MnZrF6 (R-3), Mn and Zr on each other's sites, charge: 0 / ML-r2SCAN+U / total energy change on exchanging the positions of two nearby atoms 1.96 eV
Ti2MnGeO8 (Cc), Ge and Ti on each other's sites, charge: 0 / ML-r2SCAN+U / total energy change on exchanging the positions of two nearby atoms -0.20 eV